These calculated values have been blurred a little, so none is exact

According to approximate HSE06, the first-neighbour pair formed by substitutional Si on the Hf site and the N_O substitutional defect in ferroelectric orthorhombic HfO2 (remark: some electrons of N_O–Si_Hf(-3) may be the host's own; N_O–Si_Hf(-6) may not be converged; some electrons of N_O–Si_Hf(-6) may be the host's own) has a transition level above valence band (-3/-6) of 5.23 eV.